About these data: all values are estimated by a machine-learned model of the named method and are neither calculated nor measured. Some random noise has been added.

Result for O on Ge's site next to Zn on Ge's site in diamond-cubic Ge (Fd-3m), estimated hybrid DFT (HSE06) level, E_b (energy released on pairing) for neutral pair from neutral constituents: 1.43 eV.
Property: complex binding energy (positive = bound) for neutral pair from neutral constituents; system: Ag on Ge's site next to Be on Ge's site in diamond-cubic Ge (Fd-3m); estimated hybrid DFT (HSE06) value: 0.60 eV.
If you need the pairing energy for neutral pair from neutral constituents (> 0 is attractive) for In on Ge's site next to In on Ge's site in zinc-blende SiGe (F-43m, an ordered alloy), estimated hybrid DFT (HSE06) gives about 0.82 eV.
Within the estimated hybrid DFT (HSE06) approximation, the binding energy (positive if they attract) (between neutral defects) for copper at an interstitial site adjacent to arsenic at a substitutional site in α-Ge takes the value 0.24 eV.
